Surrogate-model predictions

We ran estimated r2SCAN+rVV10 on a Ti$_{2}$GaN(0001)/Mn$_{5}$Ge$_{3}$(10-10) stack and found that its work of separation is 4 J/m².

When a LiH(100)/Bi$_{2}$O$_{2}$S(110) stack is calculated with estimated r2SCAN+rVV10, the work of separation is 0.6 J/m².

We ran estimated r2SCAN+rVV10 on Pm-3m MgPd(111) on Pnma CaTiO3(010) (remark: this method failed a lab check: work of separation) and found that its work of separation is 1.7 J/m².

We ran estimated r2SCAN+rVV10 on a MgV$_{2}$O$_{6}$(10-1)/Li$_{2}$PdO$_{2}$(001) stack and found that its work of separation is 0.7 J/m².

We ran estimated r2SCAN+rVV10 on a RuO$_{2}$(101)/SiSe$_{2}$(110) stack (remark: this method failed a lab check: work of separation) and found that its work of separation is 0.3 J/m².

When a La$_{2}$Sn$_{2}$O$_{7}$(100)/CaZnF$_{4}$(001) stack is calculated with estimated r2SCAN+rVV10, the work of separation is 1 J/m².

We ran estimated r2SCAN+rVV10 on an Y$_{2}$BiO$_{2}$(001)/TlBr(110) stack (remark: this method failed a lab check: work of separation) and found that its work of separation is 1.4 J/m².

We ran estimated r2SCAN+rVV10 on Fm-3m Cu(100) on Pm-3m YMg(100) and found that its work of separation is 2.6 J/m².

When a Pd$_{2}$Si(10-10)/CrSb(10-10) stack is calculated with estimated r2SCAN+rVV10, the work of separation is 2.1 J/m².

We ran estimated r2SCAN+rVV10 on a Ta$_{2}$Se(001)/ScSb(100) stack and found that its work of separation is 0.4 J/m².

When P63/mmc Co(10-10) on Fddd TiSi2(111) is calculated with estimated r2SCAN+rVV10, the work of separation is 3.4 J/m².

We ran estimated r2SCAN+rVV10 on a ThIr$_{5}$(11-21)/MgB$_{2}$(0001) stack and found that its work of separation is 4.9 J/m².